Values estimated by a neural network for known or invented materials (not calculations).

Calculations on Li₂PdO₂(001) on top of ScAl₃N₄(010) [wurtzite (11-20)] with ML-r2SCAN+rVV10 with HSE06 band edges yield a band offset VBM(Li₂PdO₂) − VBM(ScAl₃N₄) of -0.55 eV.
Calculations on amorphous ZnO-WO₃-GeO₂-In₂O₃ (molar ratio 58:23.8:14.5:3.6) with ML-r2SCAN with HSE06's shift (remark: a learned potential made the glass; this method failed a lab check) yield a predicted Tauc optical gap of 3.89 eV.
With ML-r2SCAN+rVV10, we obtain for DyFe₃Te₄ (100) [C2/m] a workfunction of 4.62 eV.
With ML-r2SCAN, we obtain for PtIn2 on F-terminated diamond(001) a γ_int of -3.11 J/m².